A fitted model's guesses for materials that may not exist (not calculations).

With ML-r2SCAN+rVV10 with HSE06 band edges, we obtain for a film of MgAg(110) on YScO3(001) (remark: this method failed a lab check) an n-type barrier height of 2.58 eV. Calculations on the (30-1) surface of LiAc3Si3O11 (space group Cm) (from the bulk band edges) with ML-hybrid DFT (HSE06) yield an ionisation energy of 7.31 eV. With ML-r2SCAN+rVV10, we obtain for AsSe (space group C2) a conduction-band effective mass of 0.53 m_0. Calculations on amorphous La0.53Hf0.47O0.796N0.626 with ML-r2SCAN+rVV10 (remark: a learned potential made the glass) yield an energy of formation from the elements of -2.77 eV per atom. Calculations on monoclinic BiSe2 (space group P2_1/c, #14) with ML-GW (G0W0@r2SCAN) yield an estimated band gap of 0.99 eV. With ML-r2SCAN+rVV10, we obtain for monolayer TiS3 on PtTe a work per unit area to rigidly separate the interface of 0.34 J/m2. Calculations on MnTc deposited on a-HfO2 with ML-DFT (r2SCAN) (remark: a learned potential made the glass; this method failed a lab check) yield an effective work function of the metal on the dielectric of 4.07 eV. Calculations on a N atom occupying a Se lattice site in tetragonal Cs4VSe4 (space group P4_2/nmc, #137) with ML-hybrid DFT (HSE06) (remark: further charges may be stable) yield a (0/1-) thermodynamic transition level above the valence band edge of 1.38 eV.